ML estimates:

According to ML-r²SCAN, LaFeMgSi2 [I-4m2] has a formation energy of -0.46 eV/atom.
At the ML-r2SCAN+rVV10 level, a (011)-oriented SnBa₃O surface [Imma, No. 74] shows a surface energy of 0.74 J/m2.
At the ML-r2SCAN with HSE06's shift level, amorphous Sn31Te24S29Se16 (remark: a learned potential made the glass; this method failed a lab check) shows an estimated Tauc gap of 0.71 eV.
At the ML-r²SCAN level, Ga₇Ge₂ [P2/m, No. 10] shows a plasma frequency of 7.72 eV.